ML estimates (not calculations).

At the ML-DFT-r2SCAN level, Mn2Ga2Si (space group P-3m1) shows a lightness in the CIE L*a*b* color space of 75.